Machine-learning estimates, not calculations

crystal  theory  remark  work of separation [J m⁻²]
Pm-3m TiRu(100) on Pm-3n V3Si(110)  ML-predicted r2SCAN+rVV10  -  5.31
Pm-3n Nb3Au(100) on Fm-3m SrO(100)  ML-predicted r2SCAN+rVV10  this method failed a lab check: work of separation  1.9
V2AlC (0001) covered by Ru5Si3 (100)  ML-predicted r2SCAN+rVV10  -  5.45
RuSi (110) covered by PdS (110)  ML-predicted r2SCAN+rVV10  -  2.11
Sc (0001) on a B-type pentoxide-type Ta2O5 (111) substrate  ML-predicted r2SCAN+rVV10  this method failed a lab check: a work of adhesion's change between two substrates  2.61
Fd-3m LuRh2(100) on Fm-3m Cu(111)  ML-predicted r2SCAN+rVV10  -  3.31
Ce (111) on a W-terminated tungsten carbide-type WC (0001) substrate  ML-predicted r2SCAN+rVV10  this method has passed no lab check, and failed one on pairs that react  3.58
Cu2ZnGeSe4 (001) covered by PrOCl (001)  ML-predicted r2SCAN+rVV10  -  0.45
Pr2O2S (0001) covered by Ti2O (01-11)  ML-predicted r2SCAN+rVV10  this method failed a lab check: work of separation  1.61
Ba2HfS4 (001) covered by NiSi (011)  ML-predicted r2SCAN+rVV10  this method failed a lab check: work of separation  1.15
Cu2SiS3 (010) covered by SrO2 (001)  ML-predicted r2SCAN+rVV10  -  0.98
Im-3m Cs(111) on P63/mmc TaS2(0001)  ML-predicted r2SCAN+rVV10  -  1.35